Estimated by a model fitted to DFT

Task: estimate the ML-r2SCAN+rVV10 result for Sr₂Nb₅O₉(001) covered by NiAl(111).
Answer: ideal work of separation 1.64 J m-2

Task: estimate the ML-r2SCAN+rVV10 result for Er(101̄0) covered by ZrH₂(101).
Answer: ideal work of separation 2.31 J m-2

Q: What does ML-r2SCAN+rVV10 give for RbO(011) covered by SnO₂(100)?
A: The ideal work of separation is 0.64 J m-2.

Task: estimate the ML-r2SCAN+rVV10 result for Fm-3m YSe(100) on Cmcm BaPdS2(010) (remark: this method failed a lab check: work of separation).
Answer: ideal work of separation 0.92 J m-2

Task: estimate the ML-r2SCAN+rVV10 result for CoPt(001) covered by AuZn(110).
Answer: ideal work of separation 3.87 J m-2

Task: estimate the ML-r2SCAN+rVV10 result for SrZn₂P₂(101̄1) covered by Ti₃SiC₂(0001) (remark: this method failed a lab check: work of separation).
Answer: ideal work of separation 2.2 J m-2

Task: estimate the ML-r2SCAN+rVV10 result for TaO₂(100) covered by Nb₃Sn(111).
Answer: ideal work of separation 1.92 J m-2

Q: What does ML-r2SCAN+rVV10 give for Ag₂BaS₂(0001) covered by Sb₂Te₂Se(0001)?
A: The ideal work of separation is 0.55 J m-2.

Q: What does ML-r2SCAN+rVV10 give for BaCu₂Se₂(100) covered by Ru(101̄0) (remark: this method failed a lab check: work of separation)?
A: The ideal work of separation is 2.9 J m-2.

Q: What does ML-r2SCAN+rVV10 give for ScF₃(110) covered by ZnSiAs₂(110)?
A: The ideal work of separation is 0.82 J m-2.

Q: What does ML-r2SCAN+rVV10 give for MgO(100) covered by WC(112̄0) (remark: this method failed a lab check: work of separation)?
A: The ideal work of separation is 1.53 J m-2.

Task: estimate the ML-r2SCAN+rVV10 result for a TiAl(101)/wurtzite-type BeO(112̄0) stack (remark: this method failed a lab check: a work of adhesion's change between two substrates).
Answer: ideal work of separation 0.95 J m-2

Q: What does ML-r2SCAN+rVV10 give for TiSi₂(010) (Fddd) covered by YZn(100)?
A: The ideal work of separation is 2.91 J m-2.

Q: What does ML-r2SCAN+rVV10 give for NdMg₂(111) covered by YGe₃(001)?
A: The ideal work of separation is 2.12 J m-2.

Q: What does ML-r2SCAN+rVV10 give for hexagonal Co(0001) covered by Ru₂B₃(101̄0)?
A: The ideal work of separation is 4.48 J m-2.

Q: What does ML-r2SCAN+rVV10 give for PdTe(101̄0) covered by Pt₂Si(112)?
A: The ideal work of separation is 1.93 J m-2.